Estimates from a network trained on simulations for materials that may not exist (not calculations):

With ML-r2SCAN meta-GGA, we obtain for amorphous Fe72O13W15 (remark: a learned potential made the glass; the modulus is about 15% above a fully relaxed glass's) a Young's modulus of 144 GPa. With ML-r2SCAN+rVV10, we obtain for amorphous La53Si33Sc14 oxide (remark: a learned potential made the glass) a Young's modulus of 84 GPa. With ML-r2SCAN+rVV10, we obtain for YZrON glass (37.2 at.% Y, 3.2 at.% Zr, 54.2 at.% O and 5.4 at.% N) (remark: a learned potential made the glass) a Young's modulus of 111 GPa. With ML-r2SCAN+rVV10, we obtain for amorphous 38.9In<sub>2</sub>O<sub>3</sub>-44.4TeO<sub>2</sub>-16.7ZrO<sub>2</sub> (mol%) (remark: a learned potential made the glass) a Young's modulus of 81 GPa. Calculations on amorphous Si58Mg42 oxynitride with 42% N with ML-r2SCAN+rVV10 (remark: a learned potential made the glass) yield a Young's modulus of 145 GPa. Calculations on a-Ni<sub>48</sub>H<sub>52</sub> (ρ = 2.707 g/cm³) with ML-r2SCAN+rVV10 (remark: a learned potential made the glass) yield a Young's modulus of 242 GPa. With ML-r2SCAN+rVV10, we obtain for a-Sb<sub>23</sub>As<sub>51</sub>S<sub>26</sub> (remark: a learned potential made the glass) a Young's modulus of 25 GPa. With ML-r2SCAN meta-GGA, we obtain for amorphous Si40Hf38Co22 (remark: a learned potential made the glass; the modulus is about 15% above a fully relaxed glass's) a Young's modulus of 163 GPa. With ML-r2SCAN+rVV10, we obtain for amorphous Mg51Si49 oxide (remark: a learned potential made the glass) a Young's modulus of 97 GPa. With ML-r2SCAN meta-GGA, we obtain for amorphous Co<sub>57</sub>B<sub>25</sub>Nb<sub>14</sub>Ta<sub>4</sub> alloy (remark: a learned potential made the glass; the modulus is about 15% above a fully relaxed glass's) a Young's modulus of 201 GPa. With ML-r2SCAN+rVV10, we obtain for amorphous Si40Fe34Zr26 oxynitride with 22% N (remark: a learned potential made the glass) a Young's modulus of 109 GPa. Calculations on amorphous As29Ag9S62 with ML-r2SCAN+rVV10 (remark: a learned potential made the glass) yield a Young's modulus of 20 GPa. Calculations on amorphous 43.9Ta<sub>2</sub>O<sub>5</sub>-50.4SiO<sub>2</sub>-5.8ZnO (mol%) with ML-r2SCAN+rVV10 (remark: a learned potential made the glass) yield a Young's modulus of 79 GPa. Calculations on amorphous Zr53Hf47 oxynitride with 20% N with ML-r2SCAN+rVV10 (remark: a learned potential made the glass) yield a Young's modulus of 152 GPa. Calculations on a-B<sub>0.63</sub>Si<sub>0.37</sub>O<sub>0.723</sub>N<sub>0.641</sub> with ML-r2SCAN+rVV10 (remark: a learned potential made the glass) yield a Young's modulus of 90 GPa. Calculations on a-Sb<sub>59</sub>Al<sub>6</sub>Se<sub>35</sub> with ML-r2SCAN+rVV10 (remark: a learned potential made the glass) yield a Young's modulus of 28 GPa. With ML-r2SCAN+rVV10, we obtain for amorphous Si59Sc41 oxide (remark: a learned potential made the glass) a Young's modulus of 83 GPa. With ML-r2SCAN+rVV10, we obtain for a-Ni<sub>45</sub>H<sub>55</sub> (ρ = 1.579 g/cm³) (remark: a learned potential made the glass) a Young's modulus of 72 GPa. With ML-r2SCAN+rVV10, we obtain for amorphous Cr52Nb29La19 oxide (remark: a learned potential made the glass) a Young's modulus of 56 GPa. With ML-r2SCAN+rVV10, we obtain for amorphous 66ZnO-16MgO-15GeO<sub>2</sub>-3SnO<sub>2</sub> (mol%) (remark: a learned potential made the glass) a Young's modulus of 94 GPa. With ML-r2SCAN+rVV10, we obtain for amorphous Ti79P13Si8 oxide (remark: a learned potential made the glass) a Young's modulus of 97 GPa. With ML-r2SCAN+rVV10, we obtain for amorphous 38.9Al<sub>2</sub>O<sub>3</sub>-36.1SnO<sub>2</sub>-25ZnO (mol%) (remark: a learned potential made the glass) a Young's modulus of 140 GPa. With ML-r2SCAN+rVV10, we obtain for amorphous Y41Zr41Ti18 oxide (remark: a learned potential made the glass) a Young's modulus of 127 GPa. With ML-r2SCAN+rVV10, we obtain for amorphous 56HfO<sub>2</sub>-44MgO (mol%) (remark: a learned potential made the glass) a Young's modulus of 143 GPa.